# Predictions of a model fitted to DFT for real and hypothetical materials

With ML-r2SCAN, we obtain for Sr2Tl(PO4)2 (space group C2/m) a zero point energy of 78 meV/atom.

Calculations on Y₄CuZn₃ (space group Im3̄m, cubic) with ML-r2SCAN yield a reflectance (650 nm) of 48 %.

With ML-r2SCAN shifted to the HSE06 gap, we obtain for Ag₉Si₂O₈(NO₃) (space group P1, triclinic) a birefringence at long wavelengths of 0.07.

With ML-r2SCAN+rVV10, we obtain for RbC₂O₂I₃ (space group Pmmn, orthorhombic) a Poisson ratio of 0.29.